Surrogate-model predictions

ML-r2SCAN predicts that As in interstitial configuration [+5] in rhombohedral LaAlO3 has a hopping barrier for long-range diffusion of 2.69 eV. ML-predicted r2SCAN gives migration of interstitial Te in Y2O3 in Ia-3 (bixbyite, charge +2) a migration barrier of 1.48 eV. estimated r2SCAN predicts that the He interstitial [0] in ZnTe in F-43m (zinc-blende) has an activation energy for migration of 0.59 eV. ML-HSE06 predicts that the +3 state of mobile interstitial W in monoclinic ZrO2 has a migration barrier of 2.72 eV. ML-estimated r2SCAN predicts that the Re_C-V_C pair in rock-salt TiC has an activation energy for migration of 4.59 eV. ML-r2SCAN predicts that Si on interstitial sites in charge state -2 in SnO in P4/nmm (tetragonal) has a long-range migration barrier of 0.95 eV. ML-predicted r2SCAN predicts that Co atom at an interstitial site in the 0 charge state in In0.5Ga0.5As, with In and Ga in alternate (001) planes (the real alloy is mostly random) has a long-range migration barrier of 0.31 eV. ML-HSE06 gives interstitially diffusing Ga with charge +3 in In2O3 (bixbyite) a migration barrier of 1.01 eV. surrogate r2SCAN gives the Sb_Ta-V_Ta pair in bcc Ta a hopping barrier for long-range diffusion of 1.04 eV. ML-HSE06 predicts that Pd on interstitial sites in the +1 charge state in rhombohedral LiTaO3 has a long-range migration barrier of 1.36 eV. ML-predicted HSE06 predicts that H substituting C and migrating via a C vacancy, q = -2 in 3C-SiC has a kinetic barrier to long-range diffusion of 3.2 eV. ML-estimated HSE06 gives diffusing N interstitials in charge state +1 in SrTiO3 (tetragonal) a kinetic barrier to long-range diffusion of 1.52 eV. ML-r2SCAN predicts that the Sn interstitial [0] in ZrSiO4 in I41/amd (zircon-type) has a migration barrier of 0.38 eV. ML-r2SCAN predicts that the P_O-V_O pair in the -1 charge state in SiO2 (α-quartz) has an activation energy for migration of 4.78 eV. estimated HSE06 predicts that Cu_Ga with a neighbouring V_Ga in charge state -5 in GaAs (zinc-blende) has an activation energy for migration of 1.92 eV. surrogate r2SCAN gives the +2 state of interstitially diffusing Fe in SiGe (ordered zinc-blende) a diffusion barrier of 0.68 eV.